Properties predicted by machine learning (not calculations):

When HfAl2Se5(201) surface (space group C2/m, No. 12) is calculated with ML-r2SCAN+rVV10, the ionization energy is 6.06 eV. We ran ML-r2SCAN+rVV10 on BaMgTeO(11-20) surface (space group P3m1, No. 156) and found that its ionization energy is 4.43 eV. We ran ML-r2SCAN on AlSr3N3(0001) surface (space group P63/m, No. 176) and found that its ionization energy is 3.46 eV. When the (100) surface of CaZn2O3 (space group Cmc21) is calculated with ML-r2SCAN, the ionization energy is 5.20 eV.